About these data: all values are estimated by a machine-learned model of the named method and are neither calculated nor measured. Some random noise has been added.

For the stepwise interstitial binding energy for a vacancy with two Bi on neighbouring lattice sites in Ge (germanium) with an extra Co atom between lattice sites attached (remark: all defects neutral), the estimated HSE06 value is 2.03 eV.
The estimated HSE06 number for the neutral-interstitial binding energy of the Cu interstitial bound to a vacancy with two N on neighbouring lattice sites in diamond-cubic Ge (Fd-3m) is 2.7 eV.
As for the Sn$_{\mathrm{Ge}}$–Ti$_{\mathrm{i}}$ pair in Ge, the binding energy (positive if bound) for neutral defects with estimated HSE06 comes out at 0.65 eV.
Note on the vanadium interstitial next to Sn substituting for Ge in zinc-blende SiGe (ordered arrangement of the alloy atoms): binding energy Eb for neutral defects (positive if bound) with estimated HSE06 is 0.7 eV.
For an extra W atom between lattice sites attached to a complex of one vacancy and two B on adjoining lattice sites in diamond cubic Si (Fd-3m), the interstitial trapping energy (energy before capture minus energy after, neutral charge states throughout) expected from estimated HSE06 is 4.2 eV.
Note that the estimated HSE06 complex binding energy for neutral defects (energy released on pairing) for Na on Ge's site next to interstitial C in zinc-blende SiGe (F-43m, an ordered alloy) is 3.32 eV.
For a nearest-neighbor Li_Si–Cr_i pair in zinc-blende SiGe (ordered arrangement of the alloy atoms), the estimated HSE06 binding energy (positive if they attract) (between neutral defects) is 2.2 eV.
The entry for the Sc-S pair (Sc_{Ge}–S_{i}) in zinc-blende SiGe (ordered alloy) records the estimated HSE06 binding energy (positive if they attract) (between neutral defects) as 2.4 eV.
For a pair made of a Si vacancy and substitutional Ni on the Ge site (V$_\text{Si}$–Ni$_\text{Ge}$) in zinc-blende SiGe (an ordered alloy), we find the estimated HSE06 complex binding energy (> 0 is attractive) for neutral defects to be 1.3 eV.
When the vacancy-dopant cluster C3BV in diamond cubic Si (remark: all defects neutral) is treated with estimated HSE06, the total cluster binding energy is 2.2 eV.
Going by estimated HSE06, the binding energy Eb for neutral pair from neutral constituents (energy cost of separating the pair) for a substitutional Pd impurity next to a substitutional Al impurity in diamond cubic Si (Fd-3m, cubic) should be 0.60 eV.
For the binding energy (positive if they attract) (between neutral defects) of interstitial Cu next to interstitial Zr in zinc-blende SiGe (F-43m, an ordered alloy), estimated HSE06 yields about 0.88 eV.
For a vacancy whose nearest neighbours include two Sn in silicon-I with an extra Fe atom between lattice sites attached, the attachment energy (one extra neutral interstitial joining a neutral cluster, positive if bound) expected from estimated HSE06 is about 2.28 eV.
Checked the estimated HSE06 E_bind (neutral pair from neutral constituents, positive if bound) for a pair made of W on a lattice site and a H interstitial defect in Si and got about 2.1 eV.
As for an oxygen–nickel defect pair (O_{Si}–Ni_{i}) in silicon-I, the pairing energy for neutral pair from neutral constituents (positive = bound) with estimated HSE06 comes out at about 1.47 eV.
